Properties predicted by machine learning for real and hypothetical materials (not simulated directly).

[ML-HSE06] AlSb4F13 [I-4]: optical index n = 1.59